Estimates for ideal, clean interfaces

surrogate r2SCAN+rVV10 run on P6₃/mmc Os(10-11) with a Cmcm TiSi₂(001) overlayer finished: work of separation = 5 J/m²
surrogate r2SCAN+rVV10 run on P6/mmm VB2(10-11) on Pbcn CaB2O4(001) (remark: this method failed a lab check: work of separation) finished: work of separation = 0.7 J/m²
surrogate r2SCAN+rVV10 run on Pm-3m TlBr(100) with a P4/mmm FePt(101) overlayer (remark: this method failed a lab check: work of separation) finished: work of separation = 0.5 J/m²
surrogate r2SCAN+rVV10 run on Fm-3m Co₂FeAl(110) with a P4/mbm Nb₃Si₂(110) overlayer finished: work of separation = 4.2 J/m²
surrogate r2SCAN+rVV10 run on Ibam Ba₂ZnSb₂(110) with a F-43m BN(110) overlayer finished: work of separation = 0.5 J/m²
surrogate r2SCAN+rVV10 run on film of CuZn(110) on WO₃(−101) (remark: this method failed a lab check: a work of adhesion's change between two substrates) finished: work of separation = 0.8 J/m²
surrogate r2SCAN+rVV10 run on Pm-3m LaB₆(111) with a Pmmn Ag₃Sn(100) overlayer finished: work of separation = 1.3 J/m²
surrogate r2SCAN+rVV10 run on I-42m Cu2HgGeS4(001) on I41/amd In2S3(001) finished: work of separation = 0.6 J/m²
surrogate r2SCAN+rVV10 run on Pm-3m NbO(100) with an Im-3m Nb(110) overlayer finished: work of separation = 4 J/m²
surrogate r2SCAN+rVV10 run on Cmcm Hf₃AlN(010) with a Fm-3m PrH₂(110) overlayer finished: work of separation = 2 J/m²
surrogate r2SCAN+rVV10 run on P4₂/mnm MnF₂(100) with a Pnma YScO₃(001) overlayer finished: work of separation = 1.8 J/m²
surrogate r2SCAN+rVV10 run on C2/m As₂Te₃(001) with a P4/mmm FePd(101) overlayer (remark: this method failed a lab check: work of separation) finished: work of separation = 1.7 J/m²